Surrogate-model predictions for possibly hypothetical materials (not simulated directly).

[ML-r2SCAN] UTc2Ni (space group P4/mmm): imaginary part of the interband dielectric function at 0.5 eV = 89
[ML-r2SCAN] TiVWAg (space group P4mm): imaginary part of the interband dielectric function at 0.5 eV = 72
[ML-r2SCAN] GaHfN2 (space group Pm, No. 6): imaginary part of the interband dielectric function at 0.5 eV = 1.80
[ML-r2SCAN] DyMoZr2 (space group Pc): imaginary part of the interband dielectric function at 0.5 eV = 85
[ML-r2SCAN] YTa4N6 (space group Cmcm): imaginary part of the interband dielectric function at 0.5 eV = 19.2
[ML-r2SCAN] Ba6Al21Fe3Co3Rh (space group I-42m, No. 121): imaginary part of the interband dielectric function at 0.5 eV = 36.9
[ML-r2SCAN] CaY2Cu3 (space group P4/mmm): imaginary part of the interband dielectric function at 0.5 eV = 78
[ML-r2SCAN] SrMg2Ga2 (space group I4/mmm): imaginary part of the interband dielectric function at 0.5 eV = 22.9